Predictions of a model fitted to DFT for possibly hypothetical materials (not calculations)

1. orthorhombic Bi₂Sn₂Mg₂YBa (Immm, No. 71): ML-r²SCAN predicted electronic band gap 0.00 eV
2. orthorhombic PtMgSrSi₂ (Imm2, No. 44): ML-r²SCAN predicted electronic band gap 0.00 eV